interface between Ge0.8Y0.2O1.9 and Si / ML-r2SCAN with hybrid band edges (remark: a learned potential made the glass; this method failed a lab check) / CBM of Ge0.8Y0.2O1.9 relative to Si 0.61 eV
interface between Ca0.5Ta0.5O1.5N0.17 and 4H-SiC / ML-r2SCAN with hybrid band edges (remark: a learned potential made the glass; this method failed a lab check) / CBM of Ca0.5Ta0.5O1.5N0.17 relative to 4H-SiC 0.10 eV